Machine-learning estimates, not calculations

GaP (gallium monophosphide) (F-43m), V_P-mediated N_P diffusion, zinc-blende, 1+ charge state
functional: ML-estimated HSE06
migration barrier: 2.85 eV

wurtzite GaN (P63mc), Ge on Ga's site next to interstitial Be
functional: surrogate HSE06
Eb (Ge_Ga[+1] + Be_i[+2] -> (Ge_Ga–Be_i)[+3], energy cost of separating the pair): -1.04 eV

TiN (titanium(III) nitride) (Fm-3m), V_Ti-mediated Sc_Ti diffusion, rock-salt
functional: surrogate r2SCAN
migration barrier: 3.87 eV

hexagonal lanthanum sesquioxide, zinc–indium defect pair (Zn_La–In_La)
functional: estimated HSE06
remark: shallow levels aren't counted
trap level Et − Ev (-3/-5): 5.09 eV